compound; symmetry; method; result
Ba₃La₂Sb₄ (barium lanthanum antimonide); P2₁/c; ML-DFT-r2SCAN; electronic permittivity 11
BaNb4O11; P6322; ML-DFT-r2SCAN; static dielectric constant 121